Machine-learning estimates for possibly hypothetical materials.

ML-r²SCAN run on CuInSc2SeS4 (P21) finished: largest longitudinal d = 4 pC/N
ML-r2SCAN and HSE06 run on CoGaCr4S8 (F-43m) finished: largest longitudinal d = 1 pC/N
ML-r²SCAN run on copper cadmium gallium sulfide CuCdGaS3 (P-4) finished: largest longitudinal d = 3 pC/N
ML-r²SCAN run on Sr2Sc9In4SbN16 (Cm) finished: largest longitudinal d = 11 pC/N
ML-r2SCAN+rVV10 and r2SCAN run on radium chromium sulfide Ra3Cr2S6 (P1) finished: largest longitudinal d = 5 pC/N
ML-r2SCAN+rVV10 and r2SCAN run on magnesium silver antimonide Mg9Ag6Sb8 (F-43m) finished: largest longitudinal d = 3 pC/N
ML-r2SCAN+U and HSE06 run on zinc magnesium tin fluoride ZnMgSnF6 (P-42m) finished: largest longitudinal d = 12 pC/N
ML-r²SCAN run on Al2BaGeS6 (P1) finished: largest longitudinal d = 15 pC/N
ML-r2SCAN+rVV10 and r2SCAN run on Ag2BaGeTeS3 (P1) finished: largest longitudinal d = 16 pC/N
ML-r²SCAN run on Cu2BiTmO2Se2 (P4mm) finished: largest longitudinal d = 10 pC/N
ML-r2SCAN+rVV10 and r2SCAN run on cadmium zinc beryllium telluride CdZn2Be2Te5 (Cm) finished: largest longitudinal d = 1 pC/N
ML-r²SCAN run on Cu4Ga2RbCsS8 (F-43m) finished: largest longitudinal d = 4 pC/N
ML-r²SCAN run on ordered Ga0.2Al0.8Sb (Imm2) finished: largest longitudinal d = 2 pC/N
ML-r²SCAN run on beryllium zinc cadmium telluride Be7Zn3CdTe11 (Pmc21) finished: largest longitudinal d = 2 pC/N
ML-r²SCAN run on Sc2Sr3C2N2O7 (Imm2) finished: largest longitudinal d = 9 pC/N
ML-r²SCAN run on Sr3Ga3NbSi2O14 (P321) finished: largest longitudinal d = 4 pC/N